Machine-learning estimates, not calculations

ML-estimated r²SCAN+rVV10 run on cubic LaB6(111)/trigonal GeO2(10-10) interface (remark: this method failed a lab check: work of separation) finished: work of separation = 2.57 J/m²
ML-estimated r²SCAN+rVV10 run on Ba(110) deposited on MgF2(100) (remark: this method failed a lab check: a work of adhesion's change between two substrates) finished: work of separation = 0.43 J/m²
ML-estimated r²SCAN+rVV10 run on tetragonal Ti2N(210)/cubic Ir(111) interface finished: work of separation = 5.24 J/m²
ML-estimated r²SCAN+rVV10 run on I4/mmm TaNi2(110) on P6/mmm ZrB2(10-11) finished: work of separation = 4.25 J/m²
ML-estimated r²SCAN+rVV10 run on Pm-3m YAg(110) on Pm-3m SrTl(110) finished: work of separation = 1.53 J/m²
ML-estimated r²SCAN+rVV10 run on cubic Nb3Ge(100)/hexagonal MoN(10-10) interface finished: work of separation = 3.54 J/m²
ML-estimated r²SCAN+rVV10 run on orthorhombic Sr2Sn(101)/hexagonal ZnO(10-10) interface finished: work of separation = 1.92 J/m²
ML-estimated r²SCAN+rVV10 run on Li(110) on N-ended TaN(0001) (tungsten carbide structure) (remark: this method has passed no lab check, and failed one on pairs that react) finished: work of separation = 4.11 J/m²
ML-estimated r²SCAN+rVV10 run on hexagonal HfB2(0001)/tetragonal KrF2(112) interface (remark: this method failed a lab check: work of separation) finished: work of separation = 8.05 J/m²
ML-estimated r²SCAN+rVV10 run on hexagonal Os(0001)/tetragonal Th2N2Te(101) interface (remark: this method failed a lab check: work of separation) finished: work of separation = 1.58 J/m²
ML-estimated r²SCAN+rVV10 run on hexagonal HfB2(10-11)/cubic ScPt3(110) interface finished: work of separation = 4.53 J/m²
ML-estimated r²SCAN+rVV10 run on orthorhombic K2PtS2(011)/tetragonal AlGaAs2(100) [zincblende (110)] interface finished: work of separation = 0.3 J/m²